Neither calculated nor measured, every value below is a machine-learned model's estimate of what the named method would find. Some random noise has been added.

The E_bind for neutral defects (isolated defects minus complex) obtained with ML-DFT-HSE06 for the W-O pair (W_Ge–O_i) in diamond-cubic Ge (No. 227) is 1.1 eV.
With exchange and correlation described by ML-DFT-HSE06, the complex binding energy for neutral defects (energy released on pairing) for Cr on Ge's site next to Li on Ge's site in zinc-blende SiGe (F-43m, an ordered alloy) is 1.0 eV.
Density functional theory with ML-DFT-HSE06 puts the trapping energy (energy released when the neutral cluster binds one more neutral interstitial) for one B atom in an interstitial position added to a vacancy with four Be on neighbouring lattice sites in α-germanium at 1.81 eV.
For the binding energy for neutral defects (energy released on pairing) for rhenium incorporated on the silicon sublattice next to manganese incorporated on the silicon sublattice (Re$_{Si}$–Mn$_{Si}$) in zinc-blende SiGe (ordered arrangement of the alloy atoms), the ML-DFT-HSE06 value is about 0.7 eV.
In the case of the W_Si–Hfᵢ pair in diamond cubic Si (Fd3̄m), the binding energy for neutral pair from neutral constituents (energy released on pairing) from ML-DFT-HSE06 is about 2.6 eV.
For a nearest-neighbor Fᵢ–Nb_Si pair in zinc-blende SiGe (an ordered alloy), the ML-DFT-HSE06 complex binding energy (neutral defects, energy released on pairing) is 2.0 eV.
For a pair made of a substitutional platinum dopant and a nitrogen interstitial defect in diamond cubic silicon (Fd-3m), the ML-DFT-HSE06 complex binding energy (neutral pair from neutral constituents, positive means attraction) is about 1.3 eV.
Within the ML-DFT-HSE06 approximation, the E_bind (neutral defects, > 0 is attractive) for Li on Ge's site next to interstitial Cr in zinc-blende SiGe (F-43m, an ordered alloy) takes the value 2.2 eV.
ML-DFT-HSE06 capture energy (drop in energy on adding one neutral interstitial to the neutral cluster) for interstitial W bound to a complex of one vacancy and two As on adjoining lattice sites in Ge (germanium): 3.1 eV.
As for N in an interstitial position neighboring Mn on the Si site in zinc-blende Si0.5Ge0.5 (an ordered alloy), the binding energy (positive if they attract) (between neutral defects) with ML-DFT-HSE06 comes out at 1.7 eV.
Entry for a nearest-neighbor Ca<sub>Ge</sub>–Cd<sub>Ge</sub> pair in diamond-cubic Ge (Fd-3m): ML-DFT-HSE06 binding energy E<sub>b</sub> (neutral defects, positive means attraction) = about 1.8 eV.
The short answer is that the ML-DFT-HSE06 binding energy Eb (neutral pair from neutral constituents, energy cost of separating the pair) for the complex formed by calcium at a substitutional site and tin at a substitutional site (CaSi–SnSi) in diamond cubic Si is 0.6 eV.
